Machine-learning estimates, not calculations

ML-predicted HSE run on sapphire (Al2O3), In on the Al site complexed with C on the Al site (remark: shallow levels aren't counted) finished: (0/1-) defect level above the top of the valence band = 4.93 eV
estimated HSE run on monoclinic Ga2O3, Mg on the Ga site complexed with C on the Ga site finished: association energy (Fermi level at the host's own trapped hole's level, energy cost of separating the pair) = 0.57 eV
ML-predicted HSE run on 4H-SiC, interstitial Fe complexed with Ti on the Si site finished: association energy (Ti_Si[0] + Fe_i[2+] ⇌ (Ti_Si-Fe_i)[2+], energy cost of separating the pair) = 0.63 eV
estimated HSE run on m-HfO2, interstitial Na complexed with Sr on the Hf site finished: association energy (neutral pair from neutral constituents, energy cost of separating the pair) = 4.66 eV
estimated HSE run on zinc-blende SiGe, interstitial Mn complexed with N on the Ge site, atomically ordered alloy finished: association energy (p-type limit, EF = Ev, energy cost of separating the pair) = 0.92 eV
surrogate HSE run on rutile GeO2 [P42/mnm], La on Ge's site next to P on O's site (remark: shallow levels aren't counted) finished: (0/1-) defect level above the top of the valence band = 2.34 eV
estimated HSE run on c-In2O3, native O interstitial complexed with interstitial Be (remark: shallow levels aren't counted) finished: (2+/0) defect level above the top of the valence band = 1.44 eV
surrogate HSE run on h-BN [P63/mmc], Mg on B's site next to Nb on B's site (remark: shallow levels aren't counted) finished: (0/1-) defect level above the top of the valence band = 3.67 eV
ML-estimated HSE run on HfZrO4 [Pc], Sc on Hf's site next to interstitial Zr, an ordered alloy (remark: shallow levels aren't counted) finished: (1-/2-) defect level above the top of the valence band = 5.14 eV
estimated HSE run on Si-I, Pd at a substitutional site complexed with In at a substitutional site (remark: shallow levels aren't counted) finished: (1+/0) defect level above the top of the valence band = 0.45 eV
ML-HSE run on diamond (C), P at a substitutional site complexed with Bi at a substitutional site finished: association energy (Bi_C[0] + P_C[1+] ⇌ (Bi_C-P_C)[1+], energy cost of separating the pair) = -1.25 eV
ML-estimated HSE run on rutile TiO2 [P4_2/mnm], interstitial Cu complexed with F on the O site finished: association energy (F_O[1+] + Cu_i[1+] ⇌ (F_O-Cu_i)[2+], energy cost of separating the pair) = 0.03 eV